Values estimated by a neural network for materials that may not exist (not simulated directly).

Li2TeO2 (Cmc21) by ML-r2SCAN+rVV10 => formation energy -1.6 eV per atom
RuCs₂Cl₅F (I4mm) by ML-r2SCAN+rVV10 => formation energy -1.8 eV per atom
rhodium tantalum oxide RhTaO₄ (I4₁/a) by ML-r2SCAN => formation energy -2.1 eV per atom
ordered Cs₀.₇₅Rb₀.₂₅H (I4/mmm) by ML-r2SCAN+rVV10 => formation energy -0.3 eV per atom